Machine-learning estimates, not calculations

{"compound": "silicon", "system": "interstitial Mn beside a F interstitial", "method": "ML-predicted HSE06", "remark": "shallow levels aren't counted", "+1/0 level relative to the VBM [eV]": 0.61}
{"compound": "monoclinic Ga2O3", "system": "complex of substitutional S on the O sublattice and W in place of one Ga atom", "method": "ML-HSE06", "remark": "shallow levels aren't counted", "transition level above valence band (+1/0) [eV]": 3.38}
{"compound": "monoclinic HfO2", "system": "extra Cu atom between lattice sites paired with the Ni interstitial at nearest-neighbour distance", "method": "ML-estimated HSE06", "remark": "shallow levels aren't counted", "position of the +4/+3 level above the VBM [eV]": 1.68}
{"compound": "hexagonal La2O3", "system": "Hf on La's site next to Nb on La's site", "method": "estimated HSE06", "remark": "shallow levels aren't counted", "transition level above valence band (+3/+2) [eV]": 3.68}